Estimates, from a fitted model

For each compound: ML-estimated highest phonon frequency [THz]; ML-estimated T_m [kelvins]; ML-estimated Debye temperature [K]; ML-estimated volume modulus [GPa]
Mn0.92Cd0.08Se (#186): 6.85, 1460, 204, 49.8
GaO: 19.0, 1619, 375, 95
Nb2Ge: 9.05, 2414, 424, 184
Zn2GeTe4: 7.00, 1017, 205, 34.4
Co2.6Fe0.4Br: 9.02, 1177, 252, 58
SrFe2Se3: 8.50, 1345, 205, 35.6
CsYGe2F8: 17.9, 691, 213, 21.1
KFe(MoO4)2: 28.5, 1223, 292, 31.0
K3P7Pb6O25: 33.6, 1127, 282, 39.4
Lu0.34Dy0.66VO4: 27.0, 2000, 410, 135
Ho2Te3 (Ia-3): 4.79, 1869, 187, 43.4
Mn0.65Co0.35Sb2O4: 22.0, 1059, 258, 50.1
YbPO3: 28.2, 1597, 395, 107
Na3CoN6Br12: 25.4, 411, 131, 11.3
InAsO4: 28.8, 1523, 395, 88
Co0.12Ru0.88O2: 22.2, 1612, 539, 261
Nd0.15TiFeBi0.85PbO6: 21.3, 1323, 331, 98
Sr2Fe0.4Ni0.6TeO6: 22.7, 1759, 411, 143
CuH4Pb2(BrO2)2 (#99): 91.5, 748, 200, 28.4
Sm2Mn0.9Co0.1NiO6 (#14): 19.2, 1862, 430, 176
Cu2CdSnO4: 20.6, 1385, 321, 127
NiH(SO4)2: 64.7, 820, 423, 42.3
Li5In4Sn2Rh2Au2: 10.8, 1121, 239, 82
Bi3Fe5O12: 24.1, 1419, 356, 87